Surrogate-model predictions

Calculations on substitutional P on the Al site immediately neighbouring Fe substituting for Al in α-Al2O3 with ML-HSE06 yield a binding energy of the complex formed via Fe_Al(-1) + P_Al(+2) → Fe_Al–P_Al(+1) of 1.35 eV.

Calculations on a vacancy of N next to a vacancy of N in wurtzite GaN (P63mc) with ML-HSE06 yield a reaction energy gain for v_N(0) + v_N(+1) → v_N–v_N(+1) of 0.46 eV.

With ML-HSE06, we obtain for K on In's site next to interstitial K in bixbyite In2O3 (Ia-3) a binding energy associated with K_In(-1) + K_i(+1) → K_In–K_i(0) of 0.78 eV.

With ML-estimated HSE06, we obtain for Be on C's site next to interstitial Fe in C (Fd-3m) a binding energy for E_F pinned at the valence band's top of 4.17 eV.